Predictions of a model fitted to DFT for known or invented materials.

[ML-DFT (r2SCAN)] Cd2Ge2AsP3 (C2) (remark: without LO-TO splitting): highest phonon wavenumber at q = 0 (without LO–TO splitting) = 370 1/cm